Estimated by a model fitted to DFT

| Formula | Theory | Work of separation W_sep [J m-2] |
|---|---|---|
| Fm-3m YB12 (110) on Fm-3m HfB12 (110) | ML-predicted r2SCAN+rVV10 | 6.5 |